# Neural-network predictions for real and hypothetical materials

orthorhombic Co2Cu9NiPt12 (Cmmm, No. 65) was studied in ML-r2SCAN, where its predicted VBM–CBM gap equals 0.00 eV.

orthorhombic Sr2Te2O7 (Imma, No. 74) was studied in ML-r2SCAN+U, where its predicted VBM–CBM gap equals 1.39 eV.

Within ML-r2SCAN+U+rVV10, Rb3Cr4Pb3I2Cl19 (Cm) is found to have a predicted VBM–CBM gap of 0.88 eV.

orthorhombic Ti5Co3Cu2Ni5Rh5 (Pmmn, No. 59) was studied in ML-r2SCAN, where its predicted VBM–CBM gap equals 0.00 eV.